Learned estimates of DFT results for materials that may not exist

Within ML-HSE06 hybrid DFT, Al2 Ba1 O6 Ti1 (space group R-3c) is found to have a predicted E_gap of 5.1 eV.
Within ML-HSE06 hybrid DFT, Nb7V7S18 (space group Fdd2) is found to have a predicted E_gap of 0.6 eV.